Machine-learning estimates, not calculations

Formula & Method & Remark & Work of separation W_sep [J m-2] \\
\hline
P63/mmc WB2(0001) on F-43m GaAs(111)B & estimated r²SCAN+rVV10 & this method failed a lab check: work of separation & 3.51 \\
ε-Ni3N (11-21) deposited on hexagonal YSi2 (11-20) & estimated r²SCAN+rVV10 & - & 3.27 \\